Rough figures, taken from calculations and perturbed at random

4H-SiC, O-S pair (Oᵢ–S_C) / approximate HSE06 / binding energy (positive if they attract) (between neutral defects) 2.59 eV